Neural-network predictions for possibly hypothetical materials (not calculations)

Within ML-r²SCAN+rVV10, the TaNi₂SSe bilayer (remark: this method failed a lab check) is found to have an interlayer separation energy of 0.368 J m⁻².

amorphous Al64B27La9 oxynitride with 45% N was studied in ML-r²SCAN with HSE06's shift (remark: a learned potential made the glass; this method failed a lab check), where its predicted Tauc gap equals 4.79 eV.

Ti₂Se(010) [Pnnm] on top of La₂O₂S(0001) [P3̄m1] was studied in ML-r²SCAN+rVV10 with HSE06 band edges (remark: this method failed a lab check), where its n-type SBH equals 0.66 eV.

Within ML-r²SCAN+rVV10, the interface between Ir(111) and VSi₂(112̄1) (remark: this method failed a lab check) is found to have a work of separation (WoS) of 4.80 J m⁻².

MgPd₃In₃ in R3̄m was studied in ML-r2SCAN meta-GGA, where its formation energy per atom equals -0.57 eV per atom.

Within ML-HSE06 hybrid DFT, a P_Si center in ZnGa₂SiAs₄ in I4̄2m (remark: further charges may be stable) is found to have a trap level Et − Ev (0/-) of 1.53 eV.

Sb(0001) on LaScO3(100) (orthorhombic perovskite structure) was studied in ML-r²SCAN+rVV10 with HSE06 band edges, where its n-type SBH equals 3.17 eV.

Sr₄Ga₄SnSe₁₂ in P4̄2₁c was studied in ML-r²SCAN+rVV10 (remark: without LO-TO splitting), where its highest Γ-point phonon frequency equals 289 cm⁻¹.

a (100)-oriented Zn₂OSe surface in P4₁2₁2 was studied in ML-r2SCAN meta-GGA, where its valence band maximum below the vacuum level equals 5.95 eV.

A La_Zn center in Zn₄Sb₂O₉ in P2₁/c was studied in ML-r²SCAN with HSE06 band edges (remark: further charges may be stable), where its trap level Et − Ev (+/0) equals 3.04 eV.

Within ML-r2SCAN meta-GGA, Ca₂LaAg₃ in Cmmm is found to have a bulk modulus of 44.4 GPa.

Within ML-r²SCAN+rVV10, iron-silicon-carbon-nitrogen glass (54 at.% Fe, 30 at.% Si, 13 at.% C and 3 at.% N, density 2.247 g/cm³) (remark: a learned potential made the glass) is found to have an elastic modulus of 190 GPa.